ML estimates

Calculations on CaBe2N2 (space group I4/mcm) with ML-r2SCAN (remark: without LO-TO splitting) yield a highest phonon wavenumber at q = 0 (without LO–TO splitting) of 1066 cm-1.

With ML-r2SCAN, we obtain for K<sub>2</sub>RbOI (space group P4/mmm, tetragonal) (remark: without LO-TO splitting) a highest phonon wavenumber at q = 0 (without LO–TO splitting) of 263 cm-1.

With ML-r2SCAN+rVV10, we obtain for Rb2SiS3 (space group P21) (remark: without LO-TO splitting) a highest phonon wavenumber at q = 0 (without LO–TO splitting) of 601 cm-1.

Calculations on Al<sub>7</sub>ScAg<sub>8</sub>O<sub>16</sub> (space group P1, triclinic) with ML-r2SCAN (remark: without LO-TO splitting) yield a highest phonon wavenumber at q = 0 (without LO–TO splitting) of 848 cm-1.

Calculations on Sr<sub>3</sub>Ge (space group P-4m2, tetragonal) with ML-r2SCAN (remark: without LO-TO splitting) yield a highest phonon wavenumber at q = 0 (without LO–TO splitting) of 143 cm-1.

With ML-r2SCAN, we obtain for Ir<sub>42</sub>Mo<sub>7</sub>Ni<sub>7</sub>Fe (space group Pmc2<sub>1</sub>, orthorhombic) (remark: without LO-TO splitting) a highest phonon wavenumber at q = 0 (without LO–TO splitting) of 264 cm-1.

With ML-r2SCAN, we obtain for Ti<sub>3</sub>MgLa<sub>2</sub>Ca<sub>2</sub>O<sub>12</sub> (space group P2<sub>1</sub>/c, monoclinic) (remark: without LO-TO splitting) a highest phonon wavenumber at q = 0 (without LO–TO splitting) of 809 cm-1.

With ML-r2SCAN, we obtain for BVO<sub>4</sub> (space group Cmcm, orthorhombic) (remark: without LO-TO splitting) a highest phonon wavenumber at q = 0 (without LO–TO splitting) of 1189 cm-1.

With ML-r2SCAN+U, we obtain for BaFeSe<sub>2</sub>O<sub>8</sub> (space group P-1, triclinic) (remark: without LO-TO splitting) a highest phonon wavenumber at q = 0 (without LO–TO splitting) of 890 cm-1.

With ML-r2SCANh, we obtain for AgErBaS<sub>3</sub> (space group C2/m, monoclinic) (remark: without LO-TO splitting) a highest phonon wavenumber at q = 0 (without LO–TO splitting) of 299 cm-1.

With ML-r2SCAN, we obtain for Ir<sub>2</sub>NbHf (space group P-31m, trigonal) (remark: without LO-TO splitting) a highest phonon wavenumber at q = 0 (without LO–TO splitting) of 214 cm-1.

With ML-r2SCAN+rVV10, we obtain for BiTi<sub>9</sub>Se<sub>15</sub> (space group I4<sub>1</sub>22, tetragonal) (remark: without LO-TO splitting) a highest phonon wavenumber at q = 0 (without LO–TO splitting) of 312 cm-1.

Calculations on Fe<sub>2</sub>WO<sub>6</sub> (space group Pnma, orthorhombic) with ML-HSE06 (remark: without LO-TO splitting) yield a highest phonon wavenumber at q = 0 (without LO–TO splitting) of 896 cm-1.

Calculations on In2Cu4Si3Hg3Te12 (space group I-42m) with ML-r2SCAN+rVV10 (remark: without LO-TO splitting) yield a highest phonon wavenumber at q = 0 (without LO–TO splitting) of 392 cm-1.

Calculations on SnCr<sub>2</sub>Mg<sub>2</sub>SrO<sub>11</sub> (space group P3<sub>1</sub>21, trigonal) with ML-r2SCAN (remark: without LO-TO splitting) yield a highest phonon wavenumber at q = 0 (without LO–TO splitting) of 949 cm-1.

Calculations on Li4V3AuCl14 (space group P21212) with ML-r2SCAN+U (remark: without LO-TO splitting) yield a highest phonon wavenumber at q = 0 (without LO–TO splitting) of 408 cm-1.

With ML-r2SCAN+U+rVV10, we obtain for Ge4SiO4(TeO3)Br2 (space group P21/m) (remark: without LO-TO splitting) a highest phonon wavenumber at q = 0 (without LO–TO splitting) of 1088 cm-1.

With ML-r2SCAN+rVV10, we obtain for Y<sub>2</sub>F<sub>5</sub> (space group P2<sub>1</sub>/m, monoclinic) (remark: without LO-TO splitting) a highest phonon wavenumber at q = 0 (without LO–TO splitting) of 472 cm-1.

With ML-HSE06, we obtain for WLu<sub>2</sub>O<sub>6</sub> (space group C2/c, monoclinic) (remark: without LO-TO splitting) a highest phonon wavenumber at q = 0 (without LO–TO splitting) of 918 cm-1.

With ML-r2SCAN+rVV10, we obtain for FrICl2 (space group R-3m) (remark: without LO-TO splitting) a highest phonon wavenumber at q = 0 (without LO–TO splitting) of 269 cm-1.

With ML-r2SCAN, we obtain for AlBiSr<sub>2</sub>O<sub>5</sub> (space group Cmc2<sub>1</sub>, orthorhombic) (remark: without LO-TO splitting) a highest phonon wavenumber at q = 0 (without LO–TO splitting) of 769 cm-1.

Calculations on Sb (space group Cmc2<sub>1</sub>, orthorhombic) with ML-HSEsol (remark: without LO-TO splitting) yield a highest phonon wavenumber at q = 0 (without LO–TO splitting) of 173 cm-1.

Calculations on Al<sub>2</sub>SrSiO<sub>6</sub> (space group Cc, monoclinic) with ML-r2SCAN (remark: without LO-TO splitting) yield a highest phonon wavenumber at q = 0 (without LO–TO splitting) of 1044 cm-1.

With ML-r2SCAN+U, we obtain for ordered Mg<sub>0.8</sub>Cd<sub>0.2</sub>O (space group C2/m, monoclinic) (remark: without LO-TO splitting) a highest phonon wavenumber at q = 0 (without LO–TO splitting) of 591 cm-1.